{"compound": "K₂In₂Ga₂Se₄S₃", "space_group": "I4̄2m", "method": "ML-HSE", "estimated min. direct gap [eV]": 2.93}
{"compound": "Cs₂ReOCl₅", "space_group": "Pnma", "method": "ML-r2SCAN+rVV10", "estimated min. direct gap [eV]": 1.05}
{"compound": "KHgAlF₆", "space_group": "P3̄1c", "method": "ML-r²SCAN", "estimated min. direct gap [eV]": 3.84}
{"compound": "K₃Ca₂I₃Cl₄", "space_group": "P1̄", "method": "ML-HSE", "estimated min. direct gap [eV]": 5.37}
{"compound": "Li₂AgPaPo₄", "space_group": "P2/m", "method": "ML-HSE", "estimated min. direct gap [eV]": 0.91}
{"compound": "Mg₂TeO₅", "space_group": "C2/c", "method": "ML-r2SCAN+rVV10", "estimated min. direct gap [eV]": 3.33}
{"compound": "Li3NbP3Se7", "space_group": "P-1", "method": "ML-HSE", "estimated min. direct gap [eV]": 1.69}
{"compound": "BeAl2VO6", "space_group": "P21/c", "method": "ML-HSE", "estimated min. direct gap [eV]": 2.96}
{"compound": "MgU₂BrCl₂F₁₈", "space_group": "P1", "method": "ML-r2SCAN+U", "estimated min. direct gap [eV]": 2.02}
{"compound": "Rb₂CdZnF₆", "space_group": "P4/mmm", "method": "ML-r²SCAN", "estimated min. direct gap [eV]": 4.93}
{"compound": "Sc₃TeBr₇", "space_group": "P2/m", "method": "ML-HSE", "estimated min. direct gap [eV]": 2.67}
{"compound": "AgZnGaSe₃", "space_group": "Cc", "method": "ML-r²SCAN", "estimated min. direct gap [eV]": 0.89}
{"compound": "K3Ba6Ca6TaO16", "space_group": "C2/m", "method": "ML-r²SCAN", "estimated min. direct gap [eV]": 3.38}
{"compound": "K2Li2ZrSe4", "space_group": "C2/m", "method": "ML-r²SCAN", "estimated min. direct gap [eV]": 1.14}
{"compound": "BaAlCdCuHgTe5", "space_group": "I-4", "method": "ML-r2SCAN+rVV10", "estimated min. direct gap [eV]": 0.81}
{"compound": "K₃Sn₄P₆", "space_group": "P2₁/m", "method": "ML-HSE", "estimated min. direct gap [eV]": 1.29}
{"compound": "Li2NiGeO4", "space_group": "P2/m", "method": "ML-r2SCAN+U", "estimated min. direct gap [eV]": 3.61}
{"compound": "β-NiB₄O₇", "method": "ML-r2SCAN+U", "estimated min. direct gap [eV]": 3.60}
{"compound": "La2Bi3CoSe9", "space_group": "P31m", "method": "ML-HSE", "estimated min. direct gap [eV]": 1.27}
{"compound": "Ca₂GeS₄", "space_group": "Ama2", "method": "ML-HSE", "estimated min. direct gap [eV]": 3.66}
{"compound": "Li₂CaNi₃O₈", "space_group": "P4₃32", "method": "ML-HSE", "estimated min. direct gap [eV]": 2.81}
{"compound": "CsTa3AgIO12", "space_group": "P-1", "method": "ML-HSE", "estimated min. direct gap [eV]": 3.37}
{"compound": "BaSeFeF₇", "space_group": "C2/c", "method": "ML-HSE", "estimated min. direct gap [eV]": 3.78}
{"compound": "BaDy2O4", "space_group": "Pnma", "method": "ML-HSE", "remark": "4f levels left out", "estimated min. direct gap [eV]": 4.81}
{"compound": "BiInTeO₆", "space_group": "P4₂nm", "method": "ML-r2SCAN+U", "estimated min. direct gap [eV]": 2.51}
{"compound": "ScCoO₂", "space_group": "R3̄m", "method": "ML-HSE", "estimated min. direct gap [eV]": 1.78}
{"compound": "RbNaZrF₆", "space_group": "P3̄1c", "method": "ML-r²SCAN", "estimated min. direct gap [eV]": 7.81}
{"compound": "NaBaSb", "space_group": "P6̄2m", "method": "ML-HSE", "estimated min. direct gap [eV]": 1.39}
{"compound": "N8H5F", "space_group": "P21", "method": "ML-HSE", "estimated min. direct gap [eV]": 6.08}
{"compound": "Sc₂HfO₅", "space_group": "Pnma", "method": "ML-r²SCAN", "estimated min. direct gap [eV]": 3.73}
{"compound": "Mg3Sn4P6", "space_group": "P21/m", "method": "ML-HSE", "estimated min. direct gap [eV]": 1.12}
{"compound": "RbMgBiF6", "space_group": "P312", "method": "ML-HSE", "estimated min. direct gap [eV]": 6.58}